# Predictions of a model fitted to DFT for possibly hypothetical materials

Within ML-HSE06, melt-quenched amorphous germanium-tellurium-selenium (29 at.% Ge, 23 at.% Te and 48 at.% Se) (remark: a learned potential made the glass) is found to have an estimated gap without tail states of 1.83 eV.
melt-quenched amorphous Al<sub>44</sub>O<sub>35.8</sub>N<sub>20.1</sub> was studied in ML-HSE06 (remark: a learned potential made the glass), where its estimated bandgap with tail states equals 3.79 eV.
melt-quenched amorphous Si<sub>23.6</sub>Ga<sub>11.6</sub>O<sub>64.7</sub> was studied in ML-r2SCAN+rVV10 (remark: a learned potential made the glass), where its Young modulus equals 64 GPa.
AlAs0.8125Sb0.1875/Al0.5Ga0.5As0.75P0.25 on GaAs(001) was studied in ML-HSE06 with spin–orbit coupling (remark: this method failed a lab check), where its VBO (AlAs<sub>0.8125</sub>Sb<sub>0.1875</sub> relative to Al<sub>0.5</sub>Ga<sub>0.5</sub>As<sub>0.75</sub>P<sub>0.25</sub>) equals 0.19 eV.
Within ML-HSE06, NiS<sub>6</sub>F<sub>2</sub> in C2/m is found to have a high-frequency relative permittivity of 4.46.
Nb3W4Mo4 in C2/m was studied in ML-PBEsol, where its shear modulus μ equals 116 GPa.
Within ML-HSE06, a carbon atom occupying a tellurium lattice site (C<sub>Te</sub>) in ordered Cd<sub>0.5</sub>Zn<sub>0.5</sub>Te in P-4m2 (remark: further charges may be stable) is found to have a charge-state transition level (0/−) referenced to the VBM of 0.37 eV.
Within ML-r²SCAN, CaFe3Mn2Ru2O12 in C2/m is found to have a compression modulus of 188 GPa.